Surrogate-model predictions

[ML-estimated r2SCAN+rVV10] film of cubic ZrC(100) on orthorhombic PbBr₂(100) (remark: this method failed a lab check: work of separation): work of separation per unit area = 0.68 J m-2
[ML-estimated r2SCAN+rVV10] C2/m CuAl(001) on Pnma Ni2Si(001): work of separation per unit area = 3.29 J m-2
[ML-estimated r2SCAN+rVV10] film of tetragonal Hf₂Si(001) on tetragonal Mn₂Au(103): work of separation per unit area = 3.31 J m-2
[ML-estimated r2SCAN+rVV10] P-4m2 AlInP2(001) [zincblende (100)] on P42/nmc HfO2(001): work of separation per unit area = 0.54 J m-2
[ML-estimated r2SCAN+rVV10] film of cubic NbO(100) on cubic LaSn₃(100): work of separation per unit area = 2.69 J m-2
[ML-estimated r2SCAN+rVV10] film of orthorhombic SrZrO₃(010) on orthorhombic PdSe₂(001): work of separation per unit area = 0.68 J m-2
[ML-estimated r2SCAN+rVV10] P63/mmc C(0001) on Pn-3m Cu2O(110) (remark: this method failed a lab check: work of separation): work of separation per unit area = 0.65 J m-2
[ML-estimated r2SCAN+rVV10] film of bcc W(100) on tetragonal W₂B(211): work of separation per unit area = 5.88 J m-2
[ML-estimated r2SCAN+rVV10] film of cubic YSe(100) on tetragonal Mo₃B₂(110): work of separation per unit area = 2.52 J m-2
[ML-estimated r2SCAN+rVV10] film of cubic PtSn₂(111) on cubic ScAl₃(110): work of separation per unit area = 1.98 J m-2
[ML-estimated r2SCAN+rVV10] Fddd InOF(011) on Fm-3m GeTe(111): work of separation per unit area = 0.61 J m-2
[ML-estimated r2SCAN+rVV10] film of cubic KBr(100) on tetragonal Ba₂HfS₄(001): work of separation per unit area = 0.29 J m-2
[ML-estimated r2SCAN+rVV10] film of cubic LaPd₃(110) on tetragonal ZnSnAs₂(110) (remark: this method failed a lab check: work of separation): work of separation per unit area = 2.23 J m-2
[ML-estimated r2SCAN+rVV10] film of trigonal Ta₂C(0001) on orthorhombic ScGe₂(010): work of separation per unit area = 4.71 J m-2
[ML-estimated r2SCAN+rVV10] Pnma Ru2Si(001) on P63/mmc PtSn(10-10): work of separation per unit area = 2.86 J m-2
[ML-estimated r2SCAN+rVV10] Pnma Ni3B(010) on I4/mmm ZrH2(101): work of separation per unit area = 3.48 J m-2